Learned estimates of DFT results for materials that may not exist (not first-principles results)

| Formula | Symmetry | Method | Electron work function [eV] |
|---|---|---|---|
| MoRu$_3$(20$\bar{2}$1) | P6$_3$/mmc | ML-DFT (r2SCAN) | 4.7 |